Output of a DFT surrogate for possibly hypothetical materials.

When a (001)-oriented surface of Co₆Ge₂Si [#38] is calculated with ML-r²SCAN, the work function is 4.49 eV. When a (101)-oriented surface of U₄Cu₇Ga₅ [#139] is calculated with ML-r²SCAN, the work function is 3.66 eV. We ran ML-r²SCAN on the (0001) surface of Ti5Si2B4N2 [P-3m1] and found that its work function is 5.25 eV. When a (110)-oriented surface of Cu₆CoGeS₈ [#216] is calculated with ML-r²SCAN+rVV10, the work function is 5.82 eV. We ran ML-r²SCAN on the (10-10) surface of Tl7Bi [P31m] and found that its work function is 3.64 eV. We ran ML-r²SCAN on a (112̄4)-oriented surface of ZrSiAl [#194] and found that its work function is 4.12 eV. When a (101̄1)-oriented surface of Ni₃O₂ [#155] is calculated with ML-RPBE, the work function is 4.38 eV. We ran ML-r²SCAN+rVV10 on the (110) surface of CaLa2Cu2 [P4/mbm] and found that its work function is 2.86 eV. When a (0001)-oriented surface of Sr₂LaSe₃ [#164] is calculated with ML-r²SCAN+rVV10, the work function is 3.23 eV. We ran ML-r²SCAN on a (112)-oriented surface of Mo₂Ru₄ZnIn [#123] and found that its work function is 4.66 eV. When a (110)-oriented surface of Ba₄MgB₃Au₁₉ [#58] is calculated with ML-r²SCAN, the work function is 3.81 eV. When a (312̄)-oriented surface of Lu₆Zr₂CuRu₃S₂ [#8] is calculated with ML-r²SCAN, the work function is 3.47 eV.